Surrogate-model predictions

## film of Ru₅Si₃ (010) (Pbam) on CuAu (110) (P4/mmm)
estimated r2SCAN+rVV10 results
ideal work of separation: 3.1 J/m2

## film of Nb₂B₃ (010) (Cmcm) on PrPt₂ (110) (Fd3̄m)
estimated r2SCAN+rVV10 results
ideal work of separation: 3.71 J/m2

## P-6m2 MoC(11-20) on R-3 Mo3Te4(01-12)
estimated r2SCAN+rVV10 results
ideal work of separation: 1.66 J/m2

## film of ZnSe₂ (110) (Pa3̄) on HfS₃ (001) (P2₁/m)
estimated r2SCAN+rVV10 results
ideal work of separation: 0.27 J/m2

## film of HfS₂ (0001) (P3̄m1) on BaF₂ (110) (Fm3̄m)
estimated r2SCAN+rVV10 results
ideal work of separation: 0.25 J/m2

## film of SnO₂ (100) (P4₂/mnm) on SrHBr (001) (P4/nmm)
estimated r2SCAN+rVV10 results
ideal work of separation: 0.33 J/m2

## film of Ti₂AlC (0001) (P6₃/mmc) on RuSi (110) (P2₁3)
estimated r2SCAN+rVV10 results
remark: this method failed a lab check: work of separation
ideal work of separation: 4.52 J/m2

## film of Ir₂Si (010) (Pnma) on LiAlGe (110) (F4̄3m)
estimated r2SCAN+rVV10 results
remark: this method failed a lab check: work of separation
ideal work of separation: 2.86 J/m2

## film of TiAl₃ (112) (I4/mmm) on PdHg (101) (P4/mmm)
estimated r2SCAN+rVV10 results
ideal work of separation: 2.68 J/m2

## film of Be (0001) on ZrSi₂ (001) (C49 structure)
estimated r2SCAN+rVV10 results
remark: this method has passed no lab check, and failed one on pairs that react
ideal work of separation: 2.29 J/m2

## film of W (110) (Im3̄m) on Ge (100) (Fd3̄m)
estimated r2SCAN+rVV10 results
remark: this method failed a lab check: work of separation
ideal work of separation: 2.78 J/m2

## C2/m TaAs2(20-1) on P63/mmc Lu(0001)
estimated r2SCAN+rVV10 results
ideal work of separation: 3.47 J/m2

## film of W (100) (Im3̄m) on Hf₅Ge₃ (101̄0) (P6₃/mcm)
estimated r2SCAN+rVV10 results
ideal work of separation: 5.3 J/m2

## P-62m TaN(11-20) on I4/mmm Sm2O2Te(103)
estimated r2SCAN+rVV10 results
remark: this method failed a lab check: work of separation
ideal work of separation: 1.2 J/m2

## film of PdAs₂ (111) (Pa3̄) on ThNi₂ (0001) (P6/mmm)
estimated r2SCAN+rVV10 results
ideal work of separation: 3.77 J/m2

## Pbcn W2C(101) on R-3m Tl2O(0001)
estimated r2SCAN+rVV10 results
remark: this method failed a lab check: work of separation
ideal work of separation: 1.47 J/m2